Q: What does ML-HSE06 + spin-orbit coupling give for the junction between In0.8125Ga0.1875As0.875P0.125 and Ge, coherently strained to (001)-oriented AlAs0.25Sb0.75 (remark: this method failed a lab check)?
A: The band offset CBM(Ge) − CBM(In0.8125Ga0.1875As0.875P0.125) is 0.1 eV.

Task: estimate the ML-HSE06 + spin-orbit coupling result for GaSb/Al0.875Ga0.125Sb on AlSb(001) (remark: this method failed a lab check).
Answer: band offset CBM(Al0.875Ga0.125Sb) − CBM(GaSb) 0.5 eV

Q: What does ML-HSE06 + spin-orbit coupling give for the junction between Ga0.6875Al0.3125P and In0.8125Al0.0625Ga0.125As0.5Sb0.5, coherently strained to (001)-oriented GaAs (remark: this method failed a lab check)?
A: The band offset CBM(In0.8125Al0.0625Ga0.125As0.5Sb0.5) − CBM(Al0.3125Ga0.6875P) is -0.3 eV.

Q: What does ML-HSE06 + spin-orbit coupling give for the junction between Ga0.25In0.75As and AlAs, coherently strained to (001)-oriented AlAs0.375Sb0.625 (remark: this method failed a lab check)?
A: The band offset CBM(AlAs) − CBM(In0.75Ga0.25As) is 0.8 eV.

Q: What does ML-HSE06 + spin-orbit coupling give for the junction between AlSb0.1875P0.8125 and Al0.75Ga0.25As0.5625P0.4375, coherently strained to (110)-oriented In0.3125Al0.25Ga0.4375As (remark: this method failed a lab check)?
A: The band offset CBM(Al0.75Ga0.25As0.5625P0.4375) − CBM(AlP0.8125Sb0.1875) is 0.2 eV.

Q: What does ML-HSE06 + spin-orbit coupling give for Ge/AlAs0.0625P0.9375 on Si0.125Ge0.875(001) (remark: this method failed a lab check)?
A: The band offset CBM(AlAs0.0625P0.9375) − CBM(Ge) is -0.5 eV.

Q: What does ML-HSE06 + spin-orbit coupling give for the junction between Si0.625Ge0.25Sn0.125 and Al0.5625In0.4375As, coherently strained to (110)-oriented Ge (remark: this method failed a lab check)?
A: The band offset CBM(In0.4375Al0.5625As) − CBM(Si0.625Ge0.25Sn0.125) is 0.3 eV.

Q: What does ML-HSE06 + spin-orbit coupling give for the junction between GaAs and In0.5625Ga0.4375As0.75Sb0.25, coherently strained to (001)-oriented InAs (remark: this method failed a lab check)?
A: The band offset CBM(In0.5625Ga0.4375As0.75Sb0.25) − CBM(GaAs) is 0.0 eV.

Q: What does ML-HSE06 + spin-orbit coupling give for the junction between GaSb0.1875As0.8125 and Al0.875In0.125As, coherently strained to (001)-oriented AlAs0.25Sb0.75 (remark: this method failed a lab check)?
A: The band offset CBM(In0.125Al0.875As) − CBM(GaAs0.8125Sb0.1875) is 0.6 eV.

Q: What does ML-HSE06 + spin-orbit coupling give for the junction between In0.0625Ga0.9375As0.125Sb0.875 and Al0.25In0.75P, coherently strained to (001)-oriented GaSb (remark: this method failed a lab check)?
A: The band offset CBM(In0.75Al0.25P) − CBM(In0.0625Ga0.9375As0.125Sb0.875) is 0.0 eV.

Task: estimate the ML-HSE06 + spin-orbit coupling result for the junction between InAs and Al0.3125Ga0.6875As0.9375Sb0.0625, coherently strained to (001)-oriented AlAs0.5Sb0.5 (remark: this method failed a lab check).
Answer: band offset CBM(Al0.3125Ga0.6875As0.9375Sb0.0625) − CBM(InAs) 0.6 eV

Q: What does ML-HSE06 + spin-orbit coupling give for the junction between In0.3125Ga0.6875As0.75Sb0.25 and In0.25Al0.3125Ga0.4375As, coherently strained to (110)-oriented InP (remark: this method failed a lab check)?
A: The band offset CBM(In0.25Al0.3125Ga0.4375As) − CBM(In0.3125Ga0.6875As0.75Sb0.25) is 0.1 eV.

Q: What does ML-HSE06 + spin-orbit coupling give for the junction between Hg0.0625Cd0.375Mg0.5625S and Ga0.625Al0.375As, coherently strained to (001)-oriented Cd0.4375Mg0.5625S (remark: this method failed a lab check)?
A: The band offset CBM(Al0.375Ga0.625As) − CBM(Hg0.0625Cd0.375Mg0.5625S) is 0.4 eV.

Q: What does ML-HSE06 + spin-orbit coupling give for the junction between Ga0.625In0.375As and Al0.1875In0.8125P, coherently strained to (001)-oriented InP (remark: this method failed a lab check)?
A: The band offset CBM(In0.8125Al0.1875P) − CBM(In0.375Ga0.625As) is 0.5 eV.

Task: estimate the ML-HSE06 + spin-orbit coupling result for the junction between Ge0.90625Si0.09375 and GaAs0.75P0.125Sb0.125, coherently strained to (001)-oriented GaAs (remark: this method failed a lab check).
Answer: band offset CBM(GaAs0.75P0.125Sb0.125) − CBM(Si0.09375Ge0.90625) 0.0 eV

Task: estimate the ML-HSE06 + spin-orbit coupling result for the junction between Ga0.8125Al0.1875As and Al0.5625Ga0.4375As0.6875Sb0.3125, coherently strained to (110)-oriented GaAs (remark: this method failed a lab check).
Answer: band offset CBM(Al0.5625Ga0.4375As0.6875Sb0.3125) − CBM(Al0.1875Ga0.8125As) 0.0 eV

Task: estimate the ML-HSE06 + spin-orbit coupling result for the junction between Ga0.75Al0.25Sb and GaSb0.8125As0.1875, coherently strained to (110)-oriented In0.375Al0.625As (remark: this method failed a lab check).
Answer: band offset CBM(GaAs0.1875Sb0.8125) − CBM(Al0.25Ga0.75Sb) 0.0 eV

Task: estimate the ML-HSE06 + spin-orbit coupling result for the junction between Cd0.75Zn0.25Se and Zn0.5Mg0.5Se0.5Te0.5, coherently strained to (001)-oriented GaSb (remark: this method failed a lab check).
Answer: band offset CBM(Zn0.5Mg0.5Se0.5Te0.5) − CBM(Zn0.25Cd0.75Se) 1.0 eV

Q: What does ML-HSE06 + spin-orbit coupling give for the junction between GaP0.125As0.875 and In0.125Ga0.875P0.8125Sb0.1875, coherently strained to (110)-oriented GaP (remark: this method failed a lab check)?
A: The band offset CBM(In0.125Ga0.875P0.8125Sb0.1875) − CBM(GaAs0.875P0.125) is -0.1 eV.

Task: estimate the ML-HSE06 + spin-orbit coupling result for In0.4375Al0.0625Ga0.5As0.5P0.5/Al0.6875Ga0.3125As0.6875Sb0.3125 on InP(001) (remark: this method failed a lab check).
Answer: band offset CBM(Al0.6875Ga0.3125As0.6875Sb0.3125) − CBM(In0.4375Al0.0625Ga0.5As0.5P0.5) 0.6 eV

Q: What does ML-HSE06 + spin-orbit coupling give for In0.125Al0.875N/In0.125Al0.375Ga0.5N on GaN(0001) (remark: this method failed a lab check)?
A: The band offset CBM(In0.125Al0.375Ga0.5N) − CBM(In0.125Al0.875N) is -0.6 eV.

Q: What does ML-HSE06 + spin-orbit coupling give for the junction between ZnTe0.5625S0.4375 and ZnTe0.0625Se0.9375, coherently strained to (001)-oriented GaAs (remark: this method failed a lab check)?
A: The band offset CBM(ZnSe0.9375Te0.0625) − CBM(ZnS0.4375Te0.5625) is -0.4 eV.

Task: estimate the ML-HSE06 + spin-orbit coupling result for Hg0.6875Zn0.25Cd0.0625Te/Hg0.6875Cd0.125Mg0.1875Te on CdTe(001) (remark: this method failed a lab check).
Answer: band offset CBM(Hg0.6875Cd0.125Mg0.1875Te) − CBM(Hg0.6875Zn0.25Cd0.0625Te) 0.1 eV

Q: What does ML-HSE06 + spin-orbit coupling give for the junction between Si and GaSb0.3125P0.6875, coherently strained to (001)-oriented Si0.5Ge0.5 (remark: this method failed a lab check)?
A: The band offset CBM(GaP0.6875Sb0.3125) − CBM(Si) is 0.7 eV.

Task: estimate the ML-HSE06 + spin-orbit coupling result for the junction between As and Ge0.25Si0.75, coherently strained to (001)-oriented Si0.5Ge0.5 (remark: this method failed a lab check).
Answer: band offset CBM(Si0.75Ge0.25) − CBM(As) -0.3 eV

Task: estimate the ML-HSE06 + spin-orbit coupling result for the junction between In0.125Al0.875As0.3125P0.6875 and In0.9375Ga0.0625As0.5P0.5, coherently strained to (001)-oriented InP (remark: this method failed a lab check).
Answer: band offset CBM(In0.9375Ga0.0625As0.5P0.5) − CBM(In0.125Al0.875As0.3125P0.6875) -0.4 eV

Task: estimate the ML-HSE06 + spin-orbit coupling result for the junction between Ga0.3125In0.6875As and Al0.8125Ga0.1875As0.125Sb0.875, coherently strained to (001)-oriented In0.3125Ga0.6875As0.625Sb0.375 (remark: this method failed a lab check).
Answer: band offset CBM(Al0.8125Ga0.1875As0.125Sb0.875) − CBM(In0.6875Ga0.3125As) 1.2 eV

Task: estimate the ML-HSE06 + spin-orbit coupling result for the junction between AlSb0.1875P0.8125 and Cd0.5Mg0.5S0.3125Se0.3125Te0.375, coherently strained to (001)-oriented InP (remark: this method failed a lab check).
Answer: band offset CBM(Cd0.5Mg0.5S0.3125Se0.3125Te0.375) − CBM(AlP0.8125Sb0.1875) 0.1 eV

Q: What does ML-HSE06 + spin-orbit coupling give for the junction between Zn0.4375Mg0.5625S0.5625Te0.4375 and InP, coherently strained to (001)-oriented In0.625Al0.375As (remark: this method failed a lab check)?
A: The band offset CBM(InP) − CBM(Zn0.4375Mg0.5625S0.5625Te0.4375) is -0.8 eV.

Q: What does ML-HSE06 + spin-orbit coupling give for the junction between Al0.5Ga0.5P0.8125Sb0.1875 and Ga0.75Al0.25As, coherently strained to (001)-oriented GaAs (remark: this method failed a lab check)?
A: The band offset CBM(Al0.25Ga0.75As) − CBM(Al0.5Ga0.5P0.8125Sb0.1875) is 0.2 eV.

Task: estimate the ML-HSE06 + spin-orbit coupling result for the junction between In0.125Ga0.875As0.125Sb0.875 and Al0.75In0.25Sb, coherently strained to (001)-oriented GaSb (remark: this method failed a lab check).
Answer: band offset CBM(In0.25Al0.75Sb) − CBM(In0.125Ga0.875As0.125Sb0.875) 0.7 eV

Task: estimate the ML-HSE06 + spin-orbit coupling result for the junction between Cd0.9375Zn0.0625Te and Mg0.5Cd0.5Te, coherently strained to (001)-oriented CdTe (remark: this method failed a lab check).
Answer: band offset CBM(Cd0.5Mg0.5Te) − CBM(Zn0.0625Cd0.9375Te) 0.5 eV